Estimates, from a fitted model

For each compound: ML-estimated band gap [electron-volts]; ML-estimated total thermal conductivity [W/(m K)]; ML-estimated mean atomic volume [Å³]
Ag8Sn0.99Ge0.01Se6: 0.80, 0.262, 23
Bi3P2O10: 3.6, 2.12, 13.4
Mg3Sb0.89Bi1.11: 0.15, 1.31, 27
SrGd2Se4: 2.3, 1.33, 27
PbTe0.5Se0.315P0.035S0.15: 0.37, 0.87, 30
KSc2LuO5: 5.0, 2.94, 13.3
Sn2WO6: 2.3, 3.55, 13.6
Pb0.3Ba2.7LaHoS6: 2.5, 0.71, 28
KBi(BrO3)4: 4.0, 0.96, 16.1
Ho2SICl3: 3.8, 0.88, 29
RbCe2Br7: 3.5, 0.63, 34
CuGa0.88Al0.12O2: 2.6, 4.81, 11.1
Bi0.1Ru0.9S1.92: 1.1, 9.4, 15.5
Cs2SnI4.33Br1.67: 1.4, 0.378, 42
Na2AgBiS3: 1.5, 0.51, 23
K1.4Na0.6LiN: 1.3, 2.18, 22
Ga0.96In0.04P: 2.3, 37.5, 21
Cu0.92Cd0.08GeO3: 3.3, 5.8, 11.8
RbYbZnS3: 2.6, 1.62, 25
Ba2EuMg3Sb4: 0.59, 1.82, 33
Tb3.5Nd0.5TiSe4O4: 0.34, 1.46, 19.2
KInBi6Te11: 0.21, 0.58, 34
PAgSe2O7 (Cmcm): 3.9, 1.25, 13.5
Cu2ZnSi2S6: 2.9, 1.62, 18.7
La3PtO7: 2.3, 2.37, 14.7
Gd2Hf0.06Zr0.94ZnO6: 5.1, 2.06, 12.7
In0.2Ga0.8Cu0.78Se2: 1.5, 2.78, 23
CsSn0.3Ge0.7Br3: 2.2, 0.406, 37
NaH2RhSe2O9: 2.5, 1.96, 12.0
Y2Se1.2S1.8: 2.7, 3.86, 26
Sr4.75Ba0.25Al4Bi5: 0.21, 1.24, 32
Ta2Tl4Se1.65S9.35: 1.5, 0.62, 26